Machine-learning estimates, not calculations

{"compound": "zircon, ZrSiO4", "system": "nearest-neighbour pair of substitutional Br on the O site and interstitial Li", "method": "surrogate HSE06", "remark": "shallow levels aren't counted", "transition level above valence band (+2/0) [eV]": 4.94}
{"compound": "diamond (C)", "system": "Cr_C-Si_C complex", "method": "surrogate HSE06", "remark": "shallow levels aren't counted", "energy of the +2/+1 transition above the valence band top [eV]": 1.29}
{"compound": "monoclinic HfO2", "system": "O monovacancy directly beside the N-on-O substitution", "method": "surrogate HSE06", "remark": "shallow levels aren't counted", "energy of the -1/-2 transition above the valence band top [eV]": 5.57}
{"compound": "rhombohedral LaAlO3", "system": "Cl-on-O substitution as a nearest neighbour of a single Cu atom replacing Al", "method": "surrogate HSE06", "remark": "shallow levels aren't counted", "thermodynamic charge transition level (0/-1) from the valence band [eV]": 2.67}
{"compound": "4H-SiC", "system": "Al on the C site paired with substitutional Be on the Si sublattice", "method": "ML-estimated HSE06", "remark": "shallow levels aren't counted", "location of ε(+3/+1) above the valence band edge [eV]": 0.27}
{"compound": "β-Si3N4", "system": "Hf_Si-P_N complex", "method": "surrogate HSE06", "remark": "shallow levels aren't counted", "ε(-1/-2) above the valence band maximum [eV]": 4.63}
{"compound": "monoclinic ZrO2", "system": "Cl_i interstitial beside substitutional Ba on the Zr sublattice", "method": "surrogate HSE06", "remark": "shallow levels aren't counted", "transition level above valence band (-1/-2) [eV]": 2.83}
{"compound": "wurtzite AlN", "space_group": "P63mc", "system": "nearest-neighbor pair of magnesium on the aluminum site and substitutional iron on the aluminum sublattice", "method": "estimated HSE06", "remark": "shallow levels aren't counted", "E(-1/-2) − E_VBM [eV]": 3.98}
{"compound": "zinc-blende GaAs", "space_group": "F-43m", "system": "C_As-Cl_As complex", "method": "surrogate HSE06", "remark": "shallow levels aren't counted", "+1/0 thermodynamic level (from VBM) [eV]": 1.18}
{"compound": "bixbyite In2O3", "system": "S_O-H_i complex", "method": "estimated HSE06", "remark": "shallow levels aren't counted", "transition level for +7/+5 relative to the VBM [eV]": 0.38}
{"compound": "silicon", "system": "nearest-neighbour configuration of a single Pd atom replacing Si and the Li_i defect", "method": "ML-HSE06", "remark": "shallow levels aren't counted", "thermodynamic 0/-1 level above the valence band [eV]": 0.92}
{"compound": "bulk 2H-WS2", "system": "nearest-neighbor pair of a copper interstitial and tellurium at a sulfur site", "method": "estimated HSE06", "remark": "shallow levels aren't counted", "ε(+1/0) referenced to the valence band edge [eV]": 1.26}
{"compound": "α-Al2O3", "system": "interstitial Be next to interstitial Co", "method": "ML-predicted HSE06", "remark": "shallow levels aren't counted", "E(+5/+4) − E_VBM [eV]": 0.5}
{"compound": "Hf0.5Zr0.5O2 in hafnia's polar orthorhombic form, with Hf and Zr in alternate (001) planes", "system": "Li_Hf-F_i complex", "method": "ML-HSE06", "remark": "shallow levels aren't counted", "E(-1/-2) − E_VBM [eV]": 1.45}
{"compound": "β-Ga2O3", "space_group": "C2/m", "system": "tantalum on the gallium site beside lithium on the gallium site", "method": "surrogate HSE06", "remark": "shallow levels aren't counted", "E(+1/0) − E_VBM [eV]": 0.91}
{"compound": "rock-salt MgO", "system": "nearest-neighbour pair of substitutional Te on the O site and the C_Mg substitutional defect", "method": "ML-estimated HSE06", "remark": "shallow levels aren't counted", "transition level above valence band (+2/0) [eV]": 4.23}
{"compound": "fluorite CaF2", "system": "complex of substitutional Al on the Ca sublattice and Te in place of one F atom", "method": "ML-predicted HSE06", "remark": "shallow levels aren't counted", "transition level for +1/0 relative to the VBM [eV]": 3.79}
{"compound": "wurtzite GaN", "system": "Na_Ga substitutional defect directly beside Sn substituting for Ga", "method": "ML-HSE06", "remark": "shallow levels aren't counted", "E(+1/0) − E_VBM [eV]": 0.26}
{"compound": "α-quartz SiO2", "space_group": "P3221", "system": "Ga replacing a Si atom next to Se in place of one O atom", "method": "ML-HSE06", "remark": "shallow levels aren't counted", "thermodynamic +1/0 level above the valence band [eV]": 2.25}
{"compound": "In0.5Ga0.5As, with In and Ga in alternate (001) planes (the real alloy is mostly random)", "system": "Sb_Ga substitution next to an O atom at an interstitial site", "method": "ML-predicted HSE06", "remark": "shallow levels aren't counted", "transition level above valence band (+1/0) [eV]": 0.63}
{"compound": "hafnon, HfSiO4", "system": "substitutional Mg on the Hf site paired with Fe substituting for Si at nearest-neighbour distance", "method": "ML-predicted HSE06", "remark": "shallow levels aren't counted", "transition level for -3/-4 relative to the VBM [eV]": 5.59}
{"compound": "2H-MoS2", "space_group": "P63/mmc", "system": "Mg_Mo-S_i pair", "method": "ML-estimated HSE06", "remark": "shallow levels aren't counted", "transition level for -1/-2 relative to the VBM [eV]": 1.34}
{"compound": "sinoite (Si2N2O)", "system": "Be_Si-Cr_i pair", "method": "ML-HSE06", "remark": "shallow levels aren't counted", "transition level above valence band (0/-1) [eV]": 2.52}
{"compound": "A-type La2O3", "system": "V_O defect next to B substituting for La", "method": "ML-HSE06", "remark": "shallow levels aren't counted", "transition level above valence band (+2/+1) [eV]": 3.94}